Approximate values: calculated results with some random noise added.

With exchange and correlation described by approximate r2SCAN+rVV10, the work of separation per unit area for Ta5B6(010) (Cmmm) grown on NbRh3(110) (Pm-3m) is about 5.51 J/m^2.
The approximate DFT-r2SCAN data give the free energy of grain boundary segregation for Cr in Mo at 550 K as -0.6 eV.
Density functional theory with approximate DFT-r2SCAN puts the relative energy of the most stable configuration found at 3.38 Å separation (q = 0, closest pair set to zero) for the complex formed by a boron substitutional on silicon and an oxygen substitutional on nitrogen (BSi–ON) in β-Si3N4 (P63/m, hexagonal) at 1.4 eV.
The entry for the complex formed by carbon on the silicon site and hydrogen in an interstitial position (C_Si–H_i) in beta-SiC records the approximate DFT-HSE06 binding energy (neutral defects, positive = bound) as about 2.05 eV.
